These calculated values have been blurred a little, so none is exact

WC-type TaN in P-6m2, #187, oxygen diffusing interstitially by approximate r2SCAN (remark: In r2SCAN a form with the displaced host atom further from the guest, or the host further rearranged, lies up to 2.0 eV below the lowest compact form) => migration barrier along [0 0 1] 4.07 eV
ordered zinc-blende InGaAs2 in P-4m2, #115, chlorine diffusing interstitially, singly positive by approximate HSE06 => migration energy barrier E_m parallel to the (0 0 1) plane 1.64 eV
HfO2 in P21/c, Cu migration by the interstitial mechanism, monoclinic, charge +1 by approximate HSE06 => migration energy barrier E_m parallel to the (1 0 0) plane 1.85 eV
4H-SiC in P6_3mc, #186, migration of the N_Si–V_Si pair, singly positive by approximate HSE06 (remark: In r2SCAN a form with the empty site further from the guest, or the host further rearranged, lies up to 0.9 eV below the lowest compact form; In r2SCAN the search met a form with two or more host atoms on other elements' sites, 7.3 eV under the path's top; The program warned of excitonic_instability at the lowest form or on the highest hop, so an electronic state may not be the lowest; At the highest saddle the closed shell isn't the lowest electronic state) => migration energy barrier E_m parallel to the (0 0 1) plane 6.99 eV
θ-Al2O3 in C2/m, #12, migration of the Ca_Al–V_Al pair, net charge -4 by approximate r2SCAN (remark: r2SCAN's barrier changed by +0.33 eV from the smaller supercell to the larger, so it may not be converged in the cell's size) => migration barrier along [0 1 0] 3.1 eV
LaAlO3 in R-3c, He migration by the interstitial mechanism, rhombohedral, charge 0 by approximate r2SCAN => migration barrier for 3D diffusion 0.75 eV
β-Si3N4 in P6_3/m, #176, manganese diffusing interstitially, doubly positive, unpaired electrons: 5 by approximate r2SCAN => migration barrier along [0 0 1] 0.18 eV
tetragonal SrTiO3 in I4/mcm, #140, migration of the F_O–V_O pair, triply positive by approximate r2SCAN (remark: The guest and the vacancy have formal charges of one sign, so they may repel, and be kept together only by the definition) => migration barrier for 3D diffusion 0.94 eV
wurtzite BeO in P6_3mc, #186, nitrogen diffusing interstitially, triply negative by approximate r2SCAN => migration barrier for 3D diffusion 2.9 eV
zinc-blende BN in F-43m, #216, zinc diffusing interstitially, doubly positive by approximate HSE06 => migration barrier for 3D diffusion 1.49 eV
zircon-type HfSiO4 in I4_1/amd, #141, zirconium diffusing interstitially, net charge +4 by approximate HSE06 => migration barrier along [0 0 1] 1.72 eV